Machine-learning estimates, not calculations

When C2/m Pt3Si(110) on Fm-3m PbTe(100) is calculated with ML-r²SCAN+rVV10 (remark: this method failed a lab check: work of separation), the interfacial work of separation is 1.43 J m-2.
We ran ML-r²SCAN+rVV10 on a PbI<sub>2</sub>(0001) [P6<sub>3</sub>mc]/SrZnF<sub>4</sub>(001) [I4<sub>1</sub>/a] junction and found that its interfacial work of separation is 0.23 J m-2.